Output of a DFT surrogate for known or invented materials (not calculations):

Compound  Symmetry  Case  Functional  Remark  Result
Cr$_2$BiRbO$_8$  Pnna  -  ML-r²SCAN  -  bulk modulus K 27.5 GPa
Ac$_2$Ge$_2$O$_7$  P2$_1$/c  -  an ML model of an optimally tuned hybrid with spin-orbit coupling  -  estimated electronic band gap 6.66 eV
LaSc0.75Y0.25O3/SrHfO3 on Sr0.5Pb0.5SnO3(001)  -  -  an ML model of a dielectric-dependent hybrid + SOC  this method failed a lab check  valence band lineup (LaSc$_{0.75}$Y$_{0.25}$O$_3$ measured from SrHfO$_3$) 0.52 eV
MnInNi2Sn4O15  P1  -  ML-r2SCAN+U+rVV10  -  average electron effective mass 4.8 mₑ
PbFe  C2/m  Fe_Pb–Pb_Fe double antisite, charge: 0  ML-r²SCAN  -  antisite pair formation energy (nearby sites) 1.70 eV
copper(111) coating on hafnium germanate (112)  -  -  ML-r2SCAN+rVV10  this method failed a lab check  work of separation (WoS) 1.57 J/m²
Ni$_3$ZrLi$_3$AtO$_{10}$  R3  -  ML-r2SCAN+U  -  shear modulus 67 GPa
Ti$_3$Ga/gallium arsenide (001) contact  -  -  ML-r²SCAN  -  interfacial energy σ 0.15 J/m²
monolayer MoSSe (S side down) in contact with antimony(0001)  -  -  ML-r2SCAN+rVV10  -  unrelaxed work of separation W$_{sep}$ 0.26 J/m²
MoTi  Pm-3m  -  ML-r²SCAN  -  shear modulus 24.3 GPa
lutetium niobate  I4$_1$/a  H interstitial defect, in the growth that favours it most  ML-r2SCAN with HSE06 band edges  further charges may be stable  formation energy with the Fermi level at midgap 0.93 eV
Zn2VO4Cl  Pbcm  -  ML-r²SCAN  -  ε(0) 11.9
Ca3Mg3In8  Immm  -  ML-r²SCAN  -  E$_f$ -0.37 eV per atom
CoIn2O4  Fd-3m  -  ML-r2SCAN+U  -  shear modulus 59 GPa
Al$_2$Sc  P6$_3$/mmc  (11-21) facet  an ML model of the study of adsorption in HSE06+D4 (starting from r2SCAN's structures)  -  adsorption energy of sulfur from HSE06 with the D4 dispersion correction -3.00 eV
C49-TiSi2 on β-Ga2O3(100)  -  -  ML-r2SCAN with HSE06 band edges  this method failed a lab check  electron injection barrier 0.19 eV